Machine-learning estimates, not calculations

Lu(0001) grown on 6H SiC(0001)A by ML-r2SCAN+rVV10 (remark: this method failed a lab check: work of separation) → W_sep 4.7 J/m2
Na(110)/Ti₅Si₃(101̄0) interface by ML-r2SCAN+rVV10 (remark: this method has passed no lab check, and failed one on pairs that react) → W_sep 1.2 J/m2
TiN(001)/PtSi(210) interface by ML-r2SCAN+rVV10 (remark: this method has passed no lab check, and failed one on pairs that react) → W_sep 1.6 J/m2
Co₂AlSi₂(112̄0) grown on YBO₃(100) by ML-r2SCAN+rVV10 (remark: this method failed a lab check: work of separation) → W_sep 1.3 J/m2
Pm-3m VTc(100) on F-43m TiPtSn(100) by ML-r2SCAN+rVV10 (remark: this method failed a lab check: work of separation) → W_sep 3.4 J/m2
WN(101̄0) grown on Ba₃TiS₅(001) by ML-r2SCAN+rVV10 (remark: this method failed a lab check: work of separation) → W_sep 1.2 J/m2
Mg(0001)/polar orthorhombic hafnia-type ZrO₂(210) interface by ML-r2SCAN+rVV10 (remark: this method failed a lab check: a work of adhesion's change between two substrates) → W_sep 1.1 J/m2
InP(110) grown on SrSnO₃(001) by ML-r2SCAN+rVV10 → W_sep 1.4 J/m2